Machine-learning estimates, not calculations

compound & system & method & remark & charge-state transition level (1−/2−) referenced to the VBM [eV] \\
\hline
monoclinic HfO2 & lanthanum at the hafnium position next to lithium at the hafnium position & estimated hybrid DFT (HSE06) & shallow levels aren't counted & 1.42 \\